Output of a DFT surrogate.

Calculations on Cs3CrF8 [I-42m] with ML-DFT-HSE06 yield an estimated band gap of 2.77 eV.